Estimated by a model fitted to DFT

[estimated r2SCAN+rVV10] hexagonal NbSe₂(0001)/hexagonal MoC(101̄0) interface: work of separation = 0.64 J/m²
[estimated r2SCAN+rVV10] cubic ZrN(100)/rhombohedral Y₆WO₁₂(112̄0) interface (remark: this method failed a lab check: work of separation): work of separation = 1.31 J/m²
[estimated r2SCAN+rVV10] Pmmn RuB2(110) on P63/mmc Ru(0001): work of separation = 4.75 J/m²
[estimated r2SCAN+rVV10] orthorhombic Mo₂C(101)/cubic PaN(111) interface: work of separation = 4.33 J/m²
[estimated r2SCAN+rVV10] P21/m MoTe2(001) on Fm-3m NbN(100): work of separation = 1.1 J/m²
[estimated r2SCAN+rVV10] tetragonal CuGaSe₂(101)/cubic SnF₃(110) interface: work of separation = 0.5 J/m²
[estimated r2SCAN+rVV10] I4/mmm MoSi2(101) on C2/c Y2GeO5(20-1) (remark: this method failed a lab check: work of separation): work of separation = 1.36 J/m²
[estimated r2SCAN+rVV10] cubic TaIr₃(100)/hexagonal Nb₂AlC(0001) interface: work of separation = 6.65 J/m²
[estimated r2SCAN+rVV10] tetragonal ZrS(001)/W(100) (Pm3̄n) interface: work of separation = 3.28 J/m²
[estimated r2SCAN+rVV10] hexagonal Co(101̄1)/rhombohedral RbLaSe₂(101̄4) interface (remark: this method failed a lab check: work of separation): work of separation = 1.28 J/m²
[estimated r2SCAN+rVV10] hexagonal ZrB₂(0001)/tetragonal MgF₂(101) interface (remark: this method failed a lab check: work of separation): work of separation = 1.31 J/m²
[estimated r2SCAN+rVV10] tetragonal RbN₃(001)/cubic LiAlGe(110) interface: work of separation = 0.76 J/m²
[estimated r2SCAN+rVV10] tetragonal Hf₅Te₄(110)/tetragonal AgAlTe₂(110) interface (remark: this method failed a lab check: work of separation): work of separation = 0.64 J/m²
[estimated r2SCAN+rVV10] trigonal Ti₆O(0001)/tetragonal CdZnTe₂(100) [zincblende (110)] interface (remark: this method failed a lab check: work of separation): work of separation = 2.11 J/m²
[estimated r2SCAN+rVV10] orthorhombic Bi₂SiO₅(100)/cubic Cu₃TaS₄(110) interface: work of separation = 0.89 J/m²
[estimated r2SCAN+rVV10] tetragonal AgGaTe₂(110)/tetragonal MgF₂(100) interface: work of separation = 0.33 J/m²
[estimated r2SCAN+rVV10] P42/nmc HfO2(101) on Fm-3m Li2Se(111): work of separation = 0.73 J/m²
[estimated r2SCAN+rVV10] film of Pt₃Sn(111) on molybdenum disilicide-structured WSi₂(101) (remark: this method has passed no lab check, and failed one on pairs that react): work of separation = 3.3 J/m²
[estimated r2SCAN+rVV10] tetragonal CuAl₂(101)/rhombohedral CuGaO₂(011̄2) interface (remark: this method failed a lab check: work of separation): work of separation = 1.36 J/m²
[estimated r2SCAN+rVV10] cubic LiGa(111)/cubic La(100) interface: work of separation = 1.58 J/m²
[estimated r2SCAN+rVV10] Pa-3 CuS2(110) on P-3m1 Sc2C(0001): work of separation = 4.63 J/m²
[estimated r2SCAN+rVV10] orthorhombic GeS(100)/rhombohedral RbTmO₂(0001) interface: work of separation = 0.3 J/m²
[estimated r2SCAN+rVV10] rhombohedral KNdS₂(101̄4)/tetragonal CaHI(001) interface: work of separation = 0.21 J/m²
[estimated r2SCAN+rVV10] tetragonal Nb₃B₂(100)/cubic BeS(111)A interface (remark: this method failed a lab check: work of separation): work of separation = 3.21 J/m²